Surrogate-model predictions for real and hypothetical materials (not calculations)

orthorhombic GeSeS$_3$ (No. 57); ML-r2SCAN+rVV10; estimated hydrostatic deformation potential of the gap (dE_g/dlnV): 1.6 eV
AlCu2Zn (P63/mmc); ML-r2SCAN; interband ε$_2$ at 1.5 eV: 8
tetragonal Sc$_3$Ir$_4$Al (No. 123); ML-r2SCAN; visible light transmittance of a 10 nm film: 34 %
orthorhombic Mg$_4$NiSi (No. 64); ML-PBEsol; FM stabilisation energy against the most favourable competing order: 1 meV per magnetic atom
trigonal BHoO3 (P-3m1, #164); ML-r2SCAN; electron polaron effective mass: 1.7 m_e
orthorhombic LiSbW$_2$O$_6$ (No. 44); ML-r2SCAN+U; effective electron mass in the c direction: 2.7 m_e
tetragonal PdMnCoGa (No. 119); ML-r2SCAN; T$_{Debye}$: 379 K
SnAsTe3 (P21/m); ML-r2SCAN+rVV10; imaginary relative permittivity (2nk) at 633 nm: 31